Machine-learning estimates, not calculations

[surrogate r²SCAN+rVV10] cubic Ca(100)/tetragonal GeO2(100) junction (remark: this method failed a lab check: work of separation): work of separation per unit area = 2.59 J m-2
[surrogate r²SCAN+rVV10] Pm-3n V3Si(100) on P4/mmm Ba2Nb5O9(001): work of separation per unit area = 2.1 J m-2